Estimates for ideal, clean interfaces

{"formula": "tetragonal GeO₂(101)/cubic K₂Pt(111) junction", "xc": "estimated r2SCAN+rVV10", "work of interfacial separation [J m-2]": 0.67}
{"formula": "Ir(111)/Si-terminated Mo₅Si₃(110) (W5Si3 structure)", "xc": "estimated r2SCAN+rVV10", "remark": "this method has passed no lab check, and failed one on pairs that react", "work of separation (WoS) [J m-2]": 4.28}